Machine-learning estimates, not calculations

Calculations on a selenium–yttrium defect pair (Se_{O}–Y_{Zr}) in ZrHfO4 (Pc) (atomically ordered alloy) with surrogate HSE06 yield a binding energy (> 0 is attractive) for (Se_{O}–Y_{Zr})^{-3} formed from Se_{O}^{-2} + Y_{Zr}^{-1} of 0.06 eV.